Estimates, from a fitted model

# ML-estimated energy gap [eV]
KYGeO4: 5.38
Ca2FeClO6: 2.37
AsSiPt: 0.78
NiAl2S4 (P-3m1): 1.60
Na3F7Ru: 2.51
CsLa2Ag3S5: 2.40
Eu0.95Sr0.05O: 1.15
HfAg2HgSe4: 1.28
ErNbO6Sr2: 3.89
Cu2MnSnTe4: 0.87
Cs2KScF6: 9.51
CaO0.86F0.14: 7.27
AgGa5S8: 2.89
NdAgBeAs2: 0.67
SrNdTeO (P4/nmm): 1.52
EuErTl0.03Cu0.97S3: 1.93
Rb4BaHg4Br10F4: 3.23
Cs2TbO3: 3.72
BaCu1.62In0.38P2: 0.89
CdSe0.24Te0.76: 1.41
K2Nd0.6Pr1.4Ti3Se10: 0.68
NdSeCl: 2.34
Cs2ZnS2: 4.03
K3Bi6S10I: 1.10